Machine-learning estimates, not calculations

P-62m Pd2Ge(10-10) on Fm-3m TiN(100) was studied in estimated r2SCAN+rVV10, where its interfacial work of separation equals 1.92 J m-2.

a Zr(0001)/Hf2Ge(211) stack was studied in estimated r2SCAN+rVV10, where its interfacial work of separation equals 3.64 J m-2.

Within estimated r2SCAN+rVV10, a ScSi(010)/GaAs(110) stack (remark: this method failed a lab check: work of separation) is found to have an interfacial work of separation of 1.45 J m-2.

a Mo3B2(110)/Ba2ZnN2(001) stack was studied in estimated r2SCAN+rVV10 (remark: this method failed a lab check: work of separation), where its interfacial work of separation equals 1.85 J m-2.

Within estimated r2SCAN+rVV10, an Ag2BaSnS4(100)/BaS3(101) stack is found to have an interfacial work of separation of 0.64 J m-2.

Within estimated r2SCAN+rVV10, P-4m2 Si3Ge(110) [diamond structure (100)] on Pm-3m KZnF3(100) is found to have an interfacial work of separation of 1.12 J m-2.

Within estimated r2SCAN+rVV10, an Al(111)/LaRh2(110) stack is found to have an interfacial work of separation of 3.54 J m-2.

a Ca2Si(001)/RuGa2(111) stack was studied in estimated r2SCAN+rVV10, where its interfacial work of separation equals 1.82 J m-2.

a Pt(111)/Ir3Si4(100) stack was studied in estimated r2SCAN+rVV10, where its interfacial work of separation equals 4.4 J m-2.

a PdTe(10-10)/Sb2Te(0001) stack was studied in estimated r2SCAN+rVV10, where its interfacial work of separation equals 0.39 J m-2.

Within estimated r2SCAN+rVV10, a CoSi2(110)/Zn2V2O7(021) stack (remark: this method failed a lab check: work of separation) is found to have an interfacial work of separation of 1.31 J m-2.

Within estimated r2SCAN+rVV10, a LuPd(110)/VRh3(110) stack is found to have an interfacial work of separation of 4.03 J m-2.

a Mo3Ge(110)/rhombohedral Al2O3(01-12) stack was studied in estimated r2SCAN+rVV10 (remark: this method failed a lab check: work of separation), where its interfacial work of separation equals 1.99 J m-2.

Within estimated r2SCAN+rVV10, Fm-3m TiC(100) on Pnma PtGe(011) is found to have an interfacial work of separation of 1.69 J m-2.

a ZnF2(101)/NdBO3(011) stack was studied in estimated r2SCAN+rVV10, where its interfacial work of separation equals 1.18 J m-2.

a FeAl6(001)/Ti3Al(10-10) stack was studied in estimated r2SCAN+rVV10, where its interfacial work of separation equals 3.83 J m-2.